CaAuGe2 (Cmcm) by ML-r²SCAN -> plasma frequency 4.57 eV
Ca4InBN (Cmcm) by ML-r²SCAN+rVV10 -> plasma frequency 2.59 eV
Hf2V3W (R-3m) by ML-r²SCAN -> plasma frequency 3.46 eV
Lu2Co4AlSi3 (P-4m2) by ML-r²SCAN -> plasma frequency 3.21 eV
MgFeO3 (Pnma) by ML-r²SCAN+U -> plasma frequency 2.14 eV
Ta4CoRh (P4/mcc) by ML-r²SCAN -> plasma frequency 2.98 eV
CrAu14As (Amm2) by ML-r²SCAN -> plasma frequency 4.49 eV
Sc3Zn2 (Immm) by ML-r²SCAN -> plasma frequency 3.02 eV
LaNi3Ga2 (P6/mmm) by ML-r²SCAN -> plasma frequency 4.63 eV
SrCaCo2P2Au2 (P-6m2) by ML-r²SCAN -> plasma frequency 3.19 eV
Zr10Ti2Ru12PtPb2 (C2/c) by ML-r²SCAN -> plasma frequency 2.45 eV
GeSn4 (Pca21) by ML-r²SCAN -> plasma frequency 2.38 eV
LuFeCo2 (R-3m) by ML-r²SCAN, from the Fermi surface -> mean plasma frequency 3.33 eV
Cu3SnS4 (Pmm2) by ML-r²SCAN+rVV10 -> plasma frequency 2.66 eV
MgFeAs2 (Cmcm) by ML-r²SCAN -> plasma frequency 2.80 eV
Pd8Au2Ge (P4/mmm) by ML-r²SCAN -> plasma frequency 4.75 eV